# ML-estimated band gap of CsP₀.₉₇As₀.₀₃Se₄: 2.17 eV

# ML-estimated band gap of Ta₀.₄Nb₀.₆NO: 2.59 electron-volts

The ML-estimated energy gap shown by KMoAuNCl₇ is 1.97 eV.

entry: TlAs₄.₃Sb₀.₇S₈ | ML-estimated fundamental gap | 1.66 eV